Properties predicted by machine learning for known or invented materials.

[ML-HSE06] cubic BaO (space group #225), Cl_O (remark: further charges may be stable): transition level ε(0/+) measured from the VBM = 3.36 eV
[ML-r2SCAN] Pr2MgIr2 (space group Immm): elastic shear modulus = 29.8 GPa
[ML-HSE06 + spin-orbit coupling] junction between Ga0.1875Al0.8125P and Ga0.0625Al0.9375P grown on GaAs(001) (remark: this method failed a lab check): conduction band discontinuity ΔEc (positive if higher in the second layer) = -0.06 eV
[ML-r²SCAN+rVV10] SiC:H glass (26 at.% Si, 55 at.% C and 19 at.% H, density 2.502 g/cm³) (remark: a learned potential made the glass): elastic modulus = 219 GPa
[ML-r2SCAN] tetragonal Nb3Ru4Mg (space group #123), (312)-oriented surface: work function Φ = 3.92 eV
[ML-r2SCAN] rhombohedral NaSc7Zr2N10 (space group #160): ΔEf = -1.97 eV/atom
[ML-r2SCAN] tetragonal TaVRhIr (space group #119), (101)-oriented surface: work function Φ = 4.14 eV
[ML-r2SCAN] amorphous Al2O3/Au3V interface (remark: a learned potential made the glass): unrelaxed interfacial separation energy per unit area = 0.85 J/m2
[ML-r²SCAN+rVV10 with HSE06 band edges] Y2SiO5(001) with a Pt(111) overlayer: electron Schottky barrier = 4.21 eV
[ML-r2SCAN] hexagonal Mg2IrGe (space group #194): elastic shear modulus = 66 GPa
[ML-r²SCAN+rVV10] triclinic NiTe4O2N2H10Cl2 (space group #2): mh = 1.57 m_0
[ML-r²SCAN+rVV10] TaSi2(10−11) with a Tl(0001) overlayer (remark: this method failed a lab check): interfacial work of separation = 1.39 J/m2
[ML-r2SCAN] tetragonal Sc2CuC2 (space group #139): ΔEf = -0.37 eV/atom
[ML-r²SCAN+rVV10] tetragonal ThMo2Ge2N (space group #123), (103)-oriented surface: surface energy γ = 1.82 J/m2
[ML-HSE06] Si3Te7 glass (remark: a learned potential made the glass): estimated energy gap excluding band tails = 1.77 eV
[ML-r²SCAN+rVV10 with HSE06 band edges] LiTaO3(10−10) with a Sb(0001) overlayer: electron Schottky barrier = 1.78 eV
[ML-r²SCAN+rVV10 with HSE06 band edges] RuO2(110)/single-layer α-In2Se3 (tetrahedral In down) (remark: this method failed a lab check): electron Schottky barrier = 0.96 eV
[ML-r²SCAN with HSE06's shift] InGeS glass (atomic ratio In:Ge:S = 4:75:21) (remark: a learned potential made the glass; this method failed a lab check): estimated Tauc bandgap Eg = 0.43 eV
[ML-r²SCAN+rVV10] triclinic C12H8CuN2O4 (space group #1): effective mass of electrons = 18.8 m_0
[ML-r2SCAN] orthorhombic FePd6Pt5 (space group #71): estimated VBM–CBM gap = 0.00 eV
[ML-r²SCAN+U] monoclinic MnAs4O12 (space group #14): effective mass of electrons = 7.5 m_0
[ML-r²SCAN with HSE06 band edges] Ni2P on AlGaAs2(110) (remark: this method failed a lab check): electron Schottky barrier = 0.92 eV
[ML-HSE06] monoclinic Yb(OH)2Cl (space group #11): optical dielectric constant = 3.29
[ML-r2SCAN] PdCu5Ga2 (space group Pbam), (100) surface: surface energy γ = 1.39 J/m2